ordered Ta3.5Nb3.5Se12 (Pc, #7) by ML-r2SCAN+rVV10 -> estimated band gap 0.00 eV
GaMgY (P-62m, #189), neutral V_Ga, Ga-rich conditions by ML-DFT-r2SCAN -> formation energy 2.63 eV